Neural-network predictions for known or invented materials (not calculations):

When InFeSn2IrS8 in P21212 is calculated with ML-HSE06, the high-frequency dielectric constant is 8.2.

We ran ML-r2SCAN on hexagonal Ti3Ta2Si3 (11-20) in No. 193 and found that its vacuum work function is 4.45 eV.

We ran ML-r2SCAN+U on Hf4Ta6V8O27 in P-1 and found that its K0 is 174 GPa.

When non-crystalline W52Cu48 is calculated with ML-r2SCAN (remark: a learned potential made the glass), the density is 14.92 g cm⁻³.

When trigonal Sr3CaHO2F3 in No. 164 is calculated with ML-r2SCAN, the hole eff. mass is 8.7 m₀.

We ran ML-r2SCAN on V3Rh on SiGe(001) and found that its energy per unit interface area is 0.58 J/m^2.

When (La2O3)0.274(MgO)0.471(SiO2)0.255 glass is calculated with ML-r2SCAN (remark: a learned potential made the glass), the energy of formation is -3.28 eV/atom.

When orthorhombic Lu3Ag2Ga9 (0 1 1) in No. 71 is calculated with ML-PBEsol, the vacuum work function is 4.16 eV.

We ran ML-r2SCAN+rVV10 on tetragonal CuGaSiSe4 in No. 82 (remark: without LO-TO splitting) and found that its highest optical phonon frequency at Γ is 419 cm^-1.

We ran an ML model of a dielectric-dependent hybrid with spin–orbit coupling on the interface of CaSnO3 with SrHfO3 (substrate: PrScO3(001)) (remark: this method failed a lab check) and found that its Ec(SrHfO3) - Ec(CaSnO3) is 1.98 eV.

When TaTiB2 in Amm2 is calculated with ML-r2SCAN, the K0 is 256 GPa.

We ran ML-r2SCAN+rVV10 on ZrSiTe/1L-GaSe and found that its unrelaxed work of separation W_sep is 0.25 J/m^2.

We ran ML-r2SCAN+rVV10 on Pnma SrIn2O4(100) on Pmmn Ag3Sn(100) (remark: this method failed a lab check) and found that its work of separation (WoS) is 1.44 J/m^2.

When cubic ScIn3 in No. 225 is calculated with ML-r2SCAN, the ħω_p is 5.95 eV.

When monoclinic K2Nb3Br9 in No. 12 is calculated with ML-HSEsol, the formation energy from the elements is -1.32 eV/atom.

When the (111) surface of Si3Ge2Bi10Se25 in Ccce is calculated with ML-r2SCAN, the surface energy per unit area is 0.23 J/m^2.

When tetragonal Nb2MoIn (1 0 0) in No. 123 is calculated with ML-r2SCAN, the vacuum work function is 3.80 eV.

We ran ML-r2SCAN on Nd5Cu4As4Po4Cl2 in I4/mmm and found that its modulus of rigidity is 32.7 GPa.

When cubic rubidium silicofluoride (Rb2SiF6) in No. 225 is calculated with ML-r2SCAN+rVV10, the modulus of rigidity is 10.1 GPa.

When monoclinic Cd3SbBr2Cl in No. 6 is calculated with ML-HSE06, the estimated band gap is 1.28 eV.

We ran ML-r2SCAN on InGa3Bi4I16 in P1 and found that its modulus of rigidity is 3.60 GPa.

When RaSrHfSe2S2 in P-1 is calculated with ML-r2SCAN and r2SCAN+rVV10, the low-frequency dielectric constant is 19.1.

We ran ML-r2SCAN+rVV10 on W at infinite dilution in rhombohedral elemental antimony (Sb) in No. 166 and found that its enthalpy of solution from the pure element is 3.23 eV.

When orthorhombic YAu2ScS4 in No. 26 is calculated with ML-r2SCANh (remark: without LO-TO splitting), the highest optical phonon frequency at Γ is 391 cm^-1.

When the (1 0 -1) surface plane of monoclinic calcium dioxide (CaO2) in No. 12 is calculated with ML-r2SCAN+rVV10, the surface energy per unit area is 0.65 J/m^2.

When Li_B in β-tin(II) tetraborate is calculated with ML-r2SCAN with HSE06 band edges (remark: further charges may be stable), the acceptor ionization energy (0/1-) is 0.81 eV.

When monoclinic RbAsP2O7 in No. 5 is calculated with ML-HSE06, on the structure from r2SCAN, the HSE06 electronic dielectric constant is 2.59.

When triclinic LuAl14Te9S14 in No. 2 (evaluated at temperature T = 300 K) is calculated with ML-r2SCAN+rVV10, the kL (no isotope scattering) is 2.37 W m⁻¹ K⁻¹.

When (B2O3)0.478(Na2O)0.261(SiO2)0.261 glass is calculated with ML-r2SCAN with HSE06's shift (remark: a learned potential made the glass; this method failed a lab check), the estimated Tauc band gap is 6.73 eV.

When rhombohedral Zn2InS4 in No. 166 is calculated with ML-r2SCAN+rVV10, the K0 is 45.9 GPa.

We ran ML-r2SCAN on trigonal YFe4Au in No. 147 and found that its modulus of rigidity is 47.1 GPa.

We ran ML-r2SCAN on orthorhombic Na2Bi13Rh5Au3 (1 0 1) in No. 62 and found that its ΔE_ads(CH3) at the r²SCAN level is 0.69 eV.